# Neural-network predictions

SmMgAu2Ga2 (space group #164)
functional: ML-r2SCAN
elastic constant (C11): 184 GPa

LuRh3C (space group #221)
functional: ML-r2SCAN
elastic constant (C11): 357 GPa

Ba2Sc2P2O (space group #139)
functional: ML-r2SCAN+rVV10
elastic constant (C11): 125 GPa

TlGaS2 (thallium gallium disulfide) (space group #140)
functional: ML-r2SCAN+rVV10
elastic constant (C11): 48 GPa

Ti6CoGe2 (space group P-62m)
functional: ML-r2SCAN
elastic constant (C11): 249 GPa

Sr3K2 (space group #148)
functional: ML-r2SCAN
elastic constant (C11): 15 GPa

Ca2MgN2 (space group #36)
functional: ML-r2SCAN+rVV10
elastic constant (C11): 187 GPa

NaBi2O3F (space group P21/m)
functional: ML-r2SCAN+rVV10
elastic constant (C11): 79 GPa

CaMg5Ge2 (space group #71)
functional: ML-r2SCAN
elastic constant (C11): 95 GPa

Ca2Rh4ZnSi3 (space group #115)
functional: ML-r2SCAN
elastic constant (C11): 192 GPa

GeMg (space group #221)
functional: ML-r2SCAN
elastic constant (C11): 84 GPa

Hf2Cu4GaAl (space group Cmm2)
functional: ML-r2SCAN
elastic constant (C11): 243 GPa

Sr3Cs2Au7 (space group #166)
functional: ML-r2SCAN
elastic constant (C11): 55 GPa

Ga2Co2CuSi2Ni (space group #123)
functional: ML-r2SCAN
elastic constant (C11): 276 GPa

Bi4Sb3Te (space group #6)
functional: ML-r2SCAN+rVV10
elastic constant (C11): 60 GPa

MnPd2O6 (space group #162)
functional: ML-r2SCAN
elastic constant (C11): 326 GPa